formula & symmetry & theory & total solar absorptance of an opaque surface [%] \\
\hline
Ca6Dy18Ni8Sn3Ge & Immm & ML-DFT-r2SCAN & 46.0 \\
GaCuSi2 & Cmmm, No. 65 & ML-DFT-r2SCAN & 44.3 \\
Rh2In3Zr2Y4 & P2/m, No. 10 & ML-DFT-r2SCAN & 43.2 \\
GaSn4TeO7 & P312 & ML-r2SCAN+rVV10 & 76.5 \\